{"compound": "C(001) (diamond structure)/K(110) interface", "method": "ML-r2SCAN+rVV10 with HSE06 band edges", "n-type Schottky barrier height [eV]": 3.78}
{"compound": "UMgCa₂O₆", "space_group": "P2₁/c, #14", "method": "ML-hybrid DFT (HSE06)", "heat of formation [eV per atom]": -3.16}
{"compound": "InAsSe", "space_group": "Pnma, #62", "method": "ML-DFT (PBEsol)", "shear modulus of elasticity [GPa]": 13.2}
{"compound": "Mo₄Fe₄V₃", "space_group": "C2/m, #12", "method": "ML-DFT (r2SCAN)", "intraband plasma frequency [eV]": 3.22}
{"compound": "amorphous Hf49Al29La12Ti10 oxide", "method": "ML-r2SCAN+rVV10", "remark": "a learned potential made the glass", "modulus of elasticity in tension [GPa]": 134}
{"compound": "Ba2Zn2P2O", "space_group": "C2/m", "method": "ML-DFT (r2SCAN)", "optical permittivity ε_opt": 7.77}
{"compound": "MgGeAs₂N₂", "space_group": "P1, #1", "system": "nitrogen vacancy", "method": "ML-hybrid DFT (HSE06)", "remark": "further charges may be stable", "charge-state transition level (0/-1) referenced to the VBM [eV]": 0.63}
{"compound": "orthorhombic ZrGeTe₄(010) covered by trigonal SnS₂(0001), fit 2", "method": "ML-r2SCAN+rVV10 with HSE06 band edges", "band offset VBM(SnS₂) − VBM(ZrGeTe₄) [eV]": -2.10}